Approximate values: calculated results with some random noise added.

Question: For Cr in Ti at 450 K, what is the ΔE_seg (deepest site) in approximate r2SCAN? Answer: about -0.6 eV.
What does approximate r2SCAN give for the ΔE_seg (deepest site) of the Ta impurity in HCP Co at T = 800 K? -0.58 eV.
Using approximate r2SCAN, we find that the ΔE_seg (deepest site) for Ga in Ti at 750 K is about -0.27 eV.
The approximate r2SCAN result for the ΔE_seg (deepest site) of Y in Ta at 400 K is about -1.59 eV.
Our approximate r2SCAN estimate of the ΔE_seg (deepest site) for O solute in Rh at 500 K is about -1.8 eV.
Entry for Zr solute in Ru at 850 K: approximate r2SCAN ΔE_seg (deepest site) = about -1.48 eV.
The approximate r2SCAN number for the ΔE_seg (deepest site) of B in Au at 500 K is -0.77 eV.
If approximate r2SCAN is used for Sr solute in Au at 600 K, the resulting ΔE_seg (deepest site) is about -1.18 eV.
Within the approximate r2SCAN approximation, the ΔE_seg (deepest site) for vanadium solute in Ni at 850 K takes the value -0.15 eV.
For Zn solute in Ru at 750 K, the approximate r2SCAN ΔE_seg (deepest site) is -0.56 eV.
[approximate r2SCAN] The ΔE_seg (deepest site) for Mn solute in Pt at 700 K is 0.22 eV.
The predicted ΔE_seg (deepest site) for Se solute in Au at 850 K, using approximate r2SCAN, is about -0.69 eV.
This section concerns Ti solute in Ta at 900 K, whose ΔE_seg (deepest site) in approximate r2SCAN is -0.55 eV.
